Learned estimates of DFT results for materials that may not exist (not calculations):

Q: What does ML-r2SCAN+U give for Li3Mn(CO3)2(O2) [Pc]?
A: The shear modulus μ is 28 GPa.

Task: estimate the ML-r2SCAN+rVV10 result for Rb2Cd12SiSn2Te15 [Pmm2].
Answer: shear modulus μ 11 GPa

Q: What does ML-r2SCAN+rVV10 give for the rubidium beryllium arsenide RbBeAs [P4/nmm]?
A: The shear modulus μ is 19 GPa.

Task: estimate the ML-r2SCAN result for intermetallic CaNi2Au [R-3m].
Answer: shear modulus μ 45 GPa